# Properties predicted by machine learning for materials that may not exist (not calculations)

- rhombohedral CaNiHf₃O₈ (R3̄m): ML-r²SCAN+U predicted VBM–CBM gap 3.65 eV
- monoclinic ScLuO₂(O₂) (Cm): an ML model of an optimally tuned hybrid with spin-orbit coupling predicted VBM–CBM gap 6.65 eV
- barium (110)/lithium niobate-structured lithium niobate (112̄0): ML-r²SCAN+rVV10 with HSE06 band edges electron Schottky barrier 0.42 eV
- melt-quenched amorphous (HfO₂)₀.₅₁(SnO₂)₀.₄₉: ML-r²SCAN+rVV10 (remark: a learned potential made the glass) dens. 8.00 g/cm^3
- SnGeC (P-1), C and Sn on each other's sites, charge: 0: ML-DFT-r2SCAN ΔE for site exchange of a nearby atom pair 3.96 eV
- melt-quenched amorphous Sn₄₉P₆Te₄S₄₁: ML-r²SCAN+rVV10 (remark: a learned potential made the glass) Young's modulus E 30.1 GPa
- crystalline OsSn in contact with a-ZrO₂: ML-DFT-r2SCAN (remark: a learned potential made the glass; this method failed a lab check) effective work function (EWF) 4.28 eV
- InGaAs₂ (001) with a La₂Sn₅ overlayer: ML-DFT-r2SCAN interface energy per unit area -0.12 J/m²
- 6H-SiC (0001̄) with a LaCu₂ overlayer: ML-r²SCAN with HSE06 band edges (remark: this method failed a lab check) electron Schottky barrier 1.99 eV
- orthorhombic ZnPd₂Ag (Cmce): ML-DFT-r2SCAN incompressibility 143 GPa
- cubic Ta₆Ni₁₆Nb₇ (Fm3̄m): ML-DFT-r2SCAN orientation-averaged linear expansion coefficient α(300 K) 7.6 10⁻⁶/K
- (Sn,Sm)Ox-inserted amorphous SiO₂/HfO₂ (inserted cations: 50% Sn, 50% Sm): ML-DFT-r2SCAN (remark: a learned potential made the glass; this method failed a lab check; the HfO2 is largely crystalline) Vth shift -0.259 V
- rhombohedral Sc₂Rh₃Si (R3̄m), (011̄2) slab: ML-DFT-r2SCAN work function 4.00 eV
- rhombohedral aluminum perrhenate (R3): ML-HSE06, on the structure from r²SCAN electronic contribution to the relative permittivity at the HSE06 level 2.60
- rhombohedral N₃AsO₆ (R3m): ML-r²SCAN+rVV10 enthalpy of formation -0.39 eV per atom
- rhombohedral Sc₃InS₆ (R3), Sn dopant on an In site (SnIn): ML-r²SCAN with HSE06 band edges (remark: further charges may be stable) ε(+/0) − Ev 1.66 eV